However they are worded, all statements below give machine-learned estimates of the named method's results, not calculations or measurements. Some random noise has been added.

In the case of one Cu atom in an interstitial position at an interface site in the PdTe/SiGe(001) stack (remark: an idealized interface), the dopant segregation energy from ML-predicted r2SCAN is about -1.5 eV.
Our ML-predicted HSE06 estimate of the complex binding energy (sum of the two neutral formation energies minus that of the neutral pair) for Au at an interstitial site as a nearest neighbour of a single As atom replacing Ge in SiGe, ordered as zinc blende (the real alloy is random) is 0.6 eV.
System: a single Nb interstitial attached to a monovacancy with four Se substituted in its first shell in Ge; functional: ML-predicted HSE06; sequential binding energy (energy with which the preformed neutral cluster holds one further neutral interstitial): 2.0 eV.
For the defect formed when a single Ga vacancy captures one Pd atom in an interstitial position in GaN (P63mc), we find the ML-predicted HSE06 association energy (energy released on pairing, with all species neutral) to be 7.14 eV.
With exchange and correlation described by ML-predicted HSE06, the defect-pair binding energy for the nearest-neighbour configuration of one Ag atom in an interstitial position and the Re_Si substitutional defect in silicon (remark: all defects neutral) is 2.47 eV.
ML-predicted HSE06 predicts the pairwise binding energy for the 1NN complex of one Na atom in an interstitial position with Sb substituting for Al in LaAlO3 (R-3c) (remark: all defects neutral) to be 0.3 eV.
When one Sc atom in an interstitial position at the interface of Er (hcp) on Si(110) (remark: an idealized interface) is treated with ML-predicted r2SCAN, the segregation energy (best interface site versus semiconductor bulk, negative values favour pile-up) is -2.82 eV.
We consider substitutional O on the F site directly beside one Au atom in place of a host Ca atom in CaF2, for which the ML-predicted HSE06 defect-pair binding energy (all species neutral, positive for attraction) is 2.6 eV.
The predicted complex binding energy (sum of the two neutral formation energies minus that of the neutral pair) for Bi on the B sublattice and an interstitial N atom side by side in BAs, using ML-predicted HSE06, is 1.7 eV.
For an interstitial Co atom in the first coordination shell of the Nb-on-Si substitution in Si (Fd-3m) (remark: all defects neutral), ML-predicted HSE06 gives the pairwise binding energy as 1.5 eV.
In the ML-predicted r2SCAN description of the interface between Mo(110) and Co-ended CoSi(111) (FeSi structure) containing O at an areal density of 7.0 nm^-2 (remark: not checked against measurements), the work of adhesion (energy per area to part the interface into relaxed surfaces, leaving the impurity where the energy is lower) is 1.4 J/m2.
With ML-predicted HSE06, the trapping energy (energy released when the neutral cluster binds one more neutral interstitial) for Ge containing the Mo interstitial attached to a vacancy with three Se on neighbouring lattice sites is 1.77 eV.
Based on ML-predicted HSE06, the binding energy (energy released when two neutral defects form a neutral pair) for bixbyite In2O3 with Ag at a site normally held by In sitting right next to the Mo_i defect is estimated at 3.7 eV.
We consider the 1NN complex of Fe on the Zn sublattice with one W atom in an interstitial position in zinc-blende ZnTe, for which the ML-predicted HSE06 binding energy (energy released when two neutral defects form a neutral pair) is about 2.3 eV.
The ML-predicted HSE06 functional places the binding energy (drop in energy from two distant neutral defects to one neutral pair) for substitutional Bi on the Te site and one Ag atom in an interstitial position side by side in CdTe (F-43m) at 1.5 eV.
Entry for Si at a site normally held by O with an interstitial Zn atom as its nearest neighbour in bixbyite Y2O3: ML-predicted HSE06 binding energy (drop in energy from two distant neutral defects to one neutral pair) = about 4.25 eV.
